Estimated by a model fitted to DFT

{"formula": "zinc-blende InP", "case": "single As atom replacing P immediately neighbouring a single Na atom replacing In", "xc": "estimated HSE06", "energy released by the reaction As_P(0) + Na_In(0) → As_P–Na_In(0) [eV]": 0.47}
{"formula": "molybdenite (MoS2)", "sg": "P63/mmc", "case": "first-neighbour pair formed by the W-on-Mo substitution and Be at a site normally held by Mo", "xc": "surrogate HSE06", "energy lowering upon pairing, Be_Mo(-2) + W_Mo(0) → Be_Mo–W_Mo(-2) [eV]": -0.1}
{"formula": "germanium", "case": "extra, interstitial lithium atom beside a phosphorus atom occupying a germanium site", "xc": "estimated HSE06", "binding energy of the 0 complex [eV]": 0.02}
{"formula": "w-AlN", "case": "complex of a single Sr atom replacing Al and the Sc_Al substitutional defect at nearest-neighbour separation", "xc": "ML-estimated HSE06", "complex binding energy, Sc_Al(0) + Sr_Al(+1) → Sc_Al–Sr_Al(+1) [eV]": 0.1}
{"formula": "α-Al2O3", "case": "Al-site Fe with an adjacent Al vacancy in the -2 charge state", "xc": "ML-estimated r2SCAN", "migration barrier [eV]": 2.52}
{"formula": "TaC", "sg": "Fm-3m", "case": "Nb on the Ta site paired with a Ta vacancy, rock-salt", "xc": "ML-estimated r2SCAN", "long-range migration barrier [eV]": 5.05}
{"formula": "orthorhombic Si2N2O", "case": "Te substituting for O paired with an extra, interstitial Be atom", "xc": "estimated HSE06", "remark": "shallow levels aren't counted", "thermodynamic charge transition level (+2/0) from the valence band [eV]": 3.59}
{"formula": "BAs", "case": "Mo interstitial [+1], zinc-blende", "xc": "ML-r2SCAN", "energy barrier for diffusion (excluding formation) [eV]": 2.45}
{"formula": "bixbyite In2O3", "sg": "Ia-3", "case": "Zr_In substitution paired with a N_i interstitial", "xc": "ML-predicted HSE06", "binding energy (positive if they attract) (Zr_In(+1) + N_i(0) → Zr_In–N_i(+1)) [eV]": 0.41}
{"formula": "Sc2O3", "sg": "Ia-3", "case": "mobile interstitial N with charge +1, bixbyite", "xc": "estimated r2SCAN", "migration energy [eV]": 1.55}
{"formula": "BeO", "sg": "P63mc", "case": "migration of interstitial titanium, wurtzite, charge +4", "xc": "ML-r2SCAN", "migration barrier [eV]": 2.58}
{"formula": "HfO2", "sg": "Pca21", "case": "Ti migration by the interstitial mechanism, polar orthorhombic, charge +3", "xc": "ML-estimated r2SCAN", "kinetic barrier to long-range diffusion [eV]": 2.84}